Calculated results with some random noise added

Calculations on Ca occupying one Ga site as a nearest neighbour of substitutional Li on the Ga site in beta-Ga2O3 [C2/m] with approximate HSE06 yield a E_C − ε(0/-1) of 2.04 eV.
With approximate HSE06, we obtain for a H atom at an interstitial site in zinc-blende SiGe (an ordered alloy) a +1/-1 transition level relative to the CBM (downward) of 0.69 eV.
Calculations on the nearest-neighbour configuration of Zn occupying one Al site and Zn occupying one Al site in wurtzite AlN [P63mc] with approximate HSE06 yield a transition level below conduction band (0/-1) of 4.39 eV.
With approximate HSE06, we obtain for the nearest-neighbour pair of C occupying one O site and a single O vacancy in α-Al2O3 (remark: the host may rearrange around C_O–v_O(-2); the host may rearrange around C_O–v_O(-3); a lower state of C_O–v_O(-3) may be missing) a depth of the -2/-3 level below the CBM of -0.58 eV.